monoclinic Ga7BN8 (space group Cm), cobalt-on-gallium substitution; ML-DD-RSH-CAM (remark: further charges may be stable); transition level above valence band (+1/0) 0.3 eV
monoclinic Cu2CdGeTe2S2 (space group C2), interstitial hydrogen atom; ML-r2SCAN with HSE06 band edges (remark: further charges may be stable); transition level above valence band (+1/0) 0.9 eV
tetragonal MgCdTe2 (space group P-4m2), cadmium-on-tellurium antisite defect; ML-DFT-HSE06 (remark: further charges may be stable); transition level above valence band (+1/0) 1.4 eV
cubic silicon carbide (SiC) (space group F-43m), boron-on-carbon substitution; ML-DFT-HSE06 (remark: further charges may be stable); transition level above valence band (+1/0) 0.2 eV
monoclinic Zn2Sn2As3P (space group C2), interstitial hydrogen atom; ML-DFT-HSE06 (remark: further charges may be stable); transition level above valence band (+1/0) 0.9 eV
monoclinic LiBa2ReN4 (space group P21/m), iron-on-lithium substitution; ML-DFT-HSE06 (remark: further charges may be stable); transition level above valence band (+1/0) 2.6 eV
monoclinic barium germanate (BaGeO3) (space group C2/c), cobalt-on-germanium substitution; ML-DFT-HSE06 (remark: further charges may be stable); transition level above valence band (+1/0) 0.6 eV
tetragonal CuMg2AlSe4 (space group I-42m), vanadium-on-magnesium substitution; ML-r2SCAN with HSE06 band edges (remark: further charges may be stable); transition level above valence band (+1/0) 1.3 eV
cubic HgBe3Se4 (space group P-43m), iron-on-mercury substitution; ML-DFT-HSE06 (remark: further charges may be stable); transition level above valence band (+1/0) 0.3 eV
trigonal ZnPdNb2O8 (space group P3), niobium-on-palladium antisite defect; ML-DFT-HSE06 (remark: further charges may be stable); transition level above valence band (+1/0) 2.5 eV
cubic strontium selenide (SrSe) (space group Fm-3m), fluorine-on-selenium substitution; ML-r2SCAN+rVV10 with HSE06 band edges (remark: further charges may be stable); transition level above valence band (+1/0) 2.9 eV
hexagonal Sr3W2O9 (space group P63/mmc), antimony-on-tungsten substitution; ML-DFT-HSE06 (remark: further charges may be stable); transition level above valence band (+1/0) 0.7 eV
tetragonal In2AsP (space group I-42d), sulfur-on-arsenic substitution; ML-r2SCAN+rVV10 with HSE06 band edges (remark: further charges may be stable); transition level above valence band (+1/0) 0.9 eV
monoclinic AgSnO(AsO4) (space group C2/c), fluorine-on-oxygen substitution; ML-r2SCAN with HSE06 band edges (remark: further charges may be stable); transition level above valence band (+1/0) 2.3 eV
monoclinic PdGeS3 (space group C2/m), arsenic-on-sulfur substitution; ML-r2SCAN+rVV10 with HSE06 band edges (remark: further charges may be stable); transition level above valence band (+1/0) 0.7 eV
rhombohedral C8H10CuNS (space group R3), nitrogen-site vacancy; ML-DD-RSH-CAM (remark: further charges may be stable); transition level above valence band (+1/0) 0.9 eV
monoclinic RaP2O6 (space group C2/c), interstitial oxygen; ML-r2SCAN with HSE06 band edges (remark: further charges may be stable); transition level above valence band (+1/0) 1.4 eV
Ba2Si (space group Pnma), Si vacancy; ML-DFT-HSE06 (remark: further charges may be stable); transition level above valence band (+1/0) 0.3 eV
monoclinic Mg2VAs3 (space group C2/c), tellurium-on-arsenic substitution; ML-DFT-HSE06 (remark: further charges may be stable); transition level above valence band (+1/0) 0.5 eV
rhombohedral yttrium oxyfluoride (YOF) (space group R-3m), vanadium-on-yttrium substitution; ML-DD-RSH-CAM (remark: further charges may be stable); transition level above valence band (+1/0) 3.5 eV
RbOH·H2O (space group Cmc21), Cl on O's site; ML-r2SCAN with HSE06 band edges (remark: further charges may be stable); transition level above valence band (+1/0) 4.6 eV
rhombohedral Ag3BiO3 (space group R-3c), oxygen-site vacancy; ML-DD-RSH-CAM (remark: further charges may be stable); transition level above valence band (+1/0) 1.4 eV
MgCu2O2 (space group I41/amd), La on Mg's site; ML-r2SCAN with HSE06 band edges (remark: further charges may be stable); transition level above valence band (+1/0) 2.4 eV
triclinic In2O(PO4) (space group P-1), interstitial hydrogen atom; ML-DFT-HSE06 (remark: further charges may be stable); transition level above valence band (+1/0) 3.1 eV